Estimates from a network trained on simulations for real and hypothetical materials (not first-principles results)

compound  method  remark  result
PbTiO3/SrZrO3 heterojunction, (001) orientation, at the in-plane lattice constant of La0.5Bi0.5ScO3  an ML model of a dielectric-dependent hybrid+SOC  this method failed a lab check  valence band step from SrZrO3 to PbTiO3 1.6 eV
β-In0.5Al0.5GaO3/β-In0.25Al0.75GaO3 heterojunction, (010) orientation, at the in-plane lattice constant of β-In0.5Ga1.5O3  an ML model of a dielectric-dependent hybrid+SOC  this method failed a lab check  valence band step from β-Al0.75In0.25GaO3 to β-Al0.5In0.5GaO3 0.1 eV
LaLu0.5Ga0.5O3/PbSnO3 heterojunction, (001) orientation, at the in-plane lattice constant of LaAlO3  an ML model of a dielectric-dependent hybrid+SOC  this method failed a lab check  valence band step from PbSnO3 to LaGa0.5Lu0.5O3 -0.3 eV
Ca0.5Sr0.5SnO3/KNb0.25Ta0.75O3 heterojunction, (001) orientation, at the in-plane lattice constant of Ba0.5Pb0.5Sn0.5Ti0.5O3  an ML model of a dielectric-dependent hybrid+SOC  this method failed a lab check  valence band step from KTa0.75Nb0.25O3 to Sr0.5Ca0.5SnO3 -0.6 eV